Estimates, from a fitted model

Columns: ML-estimated Young's modulus [GPa]; ML-estimated Debye temperature [K]
SrHg2O2Br2 is 41 158
GeC2Pt3 (No. 194) is 170 272
ScTe2 is 70 225
Fm-3m MoC is 490 677
TiRu3 is 290 422
Hf0.9Nb0.1C0.97 is 450 562
RbSi3 is 48 304
Ag2VCa is 62 203